Surrogate-model predictions

| Formula | Theory | Work of separation per unit area [J m⁻²] |
|---|---|---|
| cubic YZn(110) on top of D03 LaMg$_{3}$(110) | ML-predicted r2SCAN+rVV10 | 1.83 |
| CsCl-type ThTe(110) on top of hexagonal NbSi$_{2}$(10$\bar{1}$0) | ML-predicted r2SCAN+rVV10 | 2.33 |